{"formula": "Nb₂Ba₂O₇", "sg": "Cmc2₁, No. 36", "case": "interstitial carbon (Cᵢ), under the most favorable growth conditions for the defect", "xc": "ML-r²SCAN with HSE06 band edges", "remark": "further charges may be stable", "defect formation energy E^f for a mid-gap Fermi level [eV]": -0.60}
{"formula": "MgAg₂GeTe₄", "sg": "I4̄2m, No. 121", "case": "interstitial gallium (Gaᵢ)", "xc": "an ML model of the study of a defect (r²SCAN+rVV10, against HSE06's band edges)", "remark": "further charges may be stable", "E_form (mid-gap Fermi level, growth conditions favoring the defect) [eV]": 1.90}
{"formula": "LiSmS2", "sg": "C2/m", "case": "Li vacancy, in the growth that favours it most", "xc": "ML-r²SCAN+rVV10 with HSE06 band edges", "remark": "further charges may be stable", "defect formation energy E^f for a mid-gap Fermi level [eV]": 0.53}
{"formula": "Ag₇In₄CsB₄Se₁₆", "sg": "I4̄, No. 82", "case": "selenium-site vacancy (V(Se)), under the most favorable growth conditions for the defect", "xc": "ML-r²SCAN+rVV10 with HSE06 band edges", "remark": "further charges may be stable", "defect formation energy E^f for a mid-gap Fermi level [eV]": 1.46}
{"formula": "V₃TiS₄", "sg": "P3̄m1, No. 164", "case": "interstitial zinc (Znᵢ)", "xc": "an ML model of the study of a defect (r²SCAN+rVV10, against HSE06's band edges)", "remark": "further charges may be stable", "E_form (mid-gap Fermi level, growth conditions favoring the defect) [eV]": 2.43}
{"formula": "Y₂S₃", "sg": "C2/m, No. 12", "case": "yttrium-site vacancy (V(Y)), under the most favorable growth conditions for the defect", "xc": "ML-r²SCAN with HSE06 band edges", "remark": "further charges may be stable", "defect formation energy E^f for a mid-gap Fermi level [eV]": 2.37}
{"formula": "In₄HgAs₄Se", "sg": "R3m, No. 160", "case": "tellurium atom occupying an arsenic lattice site (Te(As)), under the most favorable growth conditions for the defect", "xc": "ML-r²SCAN+rVV10 with HSE06 band edges", "remark": "further charges may be stable", "defect formation energy E^f for a mid-gap Fermi level [eV]": -0.01}
{"formula": "Mn₇Ba₉O₂₀", "sg": "C2/c, No. 15", "case": "manganese-site vacancy (V(Mn)), under the most favorable growth conditions for the defect", "xc": "ML-r²SCAN with HSE06 band edges", "remark": "further charges may be stable", "defect formation energy E^f for a mid-gap Fermi level [eV]": 2.27}
{"formula": "Bi₆ZnO₁₅P₂", "sg": "C2, No. 5", "case": "fluorine atom occupying an oxygen lattice site (F(O)), under the most favorable growth conditions for the defect", "xc": "ML-r²SCAN with HSE06 band edges", "remark": "further charges may be stable", "defect formation energy E^f for a mid-gap Fermi level [eV]": -0.27}
{"formula": "ZrO₂", "sg": "P2₁/c, No. 14", "case": "aluminum atom occupying a zirconium lattice site (Al(Zr))", "xc": "an ML model of the study of a defect (r²SCAN, against HSE06's band edges)", "remark": "further charges may be stable", "E_form (mid-gap Fermi level, growth conditions favoring the defect) [eV]": 1.31}
{"formula": "vacancy-ordered double perovskite PtRb₂I₆", "case": "native iodine interstitial (Iᵢ), under the most favorable growth conditions for the defect", "xc": "ML-r²SCAN+rVV10 with HSE06 band edges", "remark": "further charges may be stable", "defect formation energy E^f for a mid-gap Fermi level [eV]": 1.81}
{"formula": "Gd10Mo3O24", "sg": "C2", "case": "Gd vacancy, in the growth that favours it most", "xc": "ML-r²SCAN with HSE06 band edges", "remark": "further charges may be stable", "defect formation energy E^f for a mid-gap Fermi level [eV]": 3.83}
{"formula": "CuAlO2", "sg": "P63/mmc", "case": "N on O's site, in the growth that favours it most", "xc": "ML-r²SCAN with HSE06 band edges", "remark": "further charges may be stable", "defect formation energy E^f for a mid-gap Fermi level [eV]": 3.32}
{"formula": "Sr2IrTaO6", "sg": "P21/c", "case": "La on Sr's site", "xc": "an ML model of the study of a defect (r²SCAN, against HSE06's band edges, with one trapped carrier's self-interaction removed)", "remark": "further charges may be stable", "E_form (mid-gap Fermi level, growth conditions favoring the defect) [eV]": 1.03}
{"formula": "CsAsSeS₅", "sg": "Pmn2₁, No. 31", "case": "copper atom occupying a selenium lattice site (Cu(Se)), under the most favorable growth conditions for the defect", "xc": "ML-r²SCAN+rVV10 with HSE06 band edges", "remark": "further charges may be stable", "defect formation energy E^f for a mid-gap Fermi level [eV]": 0.95}
{"formula": "SnZnCu₂SeS₃", "sg": "P1, No. 1", "case": "aluminum atom occupying a zinc lattice site (Al(Zn)), under the most favorable growth conditions for the defect", "xc": "ML-r²SCAN with HSE06 band edges", "remark": "further charges may be stable", "defect formation energy E^f for a mid-gap Fermi level [eV]": 0.47}
{"formula": "bytízite (Cu₃SbSe₃)", "case": "tellurium atom occupying an antimony lattice site (Te(Sb)), under the most favorable growth conditions for the defect", "xc": "ML-r²SCAN with HSE06 band edges", "remark": "further charges may be stable", "defect formation energy E^f for a mid-gap Fermi level [eV]": 1.12}
{"formula": "GeP₂", "sg": "Pbam, No. 55", "case": "carbon atom occupying a phosphorus lattice site (C(P)), under the most favorable growth conditions for the defect", "xc": "ML-r²SCAN+rVV10 with HSE06 band edges", "remark": "further charges may be stable", "defect formation energy E^f for a mid-gap Fermi level [eV]": 2.34}
{"formula": "TaRhSr₂O₆", "sg": "I4/m, No. 87", "case": "neodymium atom occupying a strontium lattice site (Nd(Sr)), under the most favorable growth conditions for the defect", "xc": "ML-r²SCAN with HSE06 band edges", "remark": "further charges may be stable", "defect formation energy E^f for a mid-gap Fermi level [eV]": 0.53}
{"formula": "Nb₂BaO₆", "sg": "P3̄1m, No. 162", "case": "selenium atom occupying an oxygen lattice site (Se(O)), under the most favorable growth conditions for the defect", "xc": "ML-r²SCAN with HSE06 band edges", "remark": "further charges may be stable", "defect formation energy E^f for a mid-gap Fermi level [eV]": 1.30}
{"formula": "Cd₈Te₇Se", "sg": "F4̄3m, No. 216", "case": "rhodium atom occupying a cadmium lattice site (Rh(Cd)), under the most favorable growth conditions for the defect", "xc": "ML-r²SCAN+rVV10 with HSE06 band edges", "remark": "further charges may be stable", "defect formation energy E^f for a mid-gap Fermi level [eV]": 1.56}
{"formula": "PdLaSbO₆", "sg": "P312, No. 149", "case": "native lanthanum interstitial (Laᵢ), under the most favorable growth conditions for the defect", "xc": "ML-r²SCAN with HSE06 band edges", "remark": "further charges may be stable", "defect formation energy E^f for a mid-gap Fermi level [eV]": 4.23}
{"formula": "Zn2ZrSiP4", "sg": "I-4", "case": "Co on Si's site, in the growth that favours it most", "xc": "ML-r²SCAN with HSE06 band edges", "remark": "further charges may be stable", "defect formation energy E^f for a mid-gap Fermi level [eV]": 2.24}
{"formula": "InBiSi₂Te₆", "sg": "R3, No. 146", "case": "antisite silicon on the tellurium sublattice (Si(Te)), under the most favorable growth conditions for the defect", "xc": "ML-r²SCAN+rVV10 with HSE06 band edges", "remark": "further charges may be stable", "defect formation energy E^f for a mid-gap Fermi level [eV]": 2.15}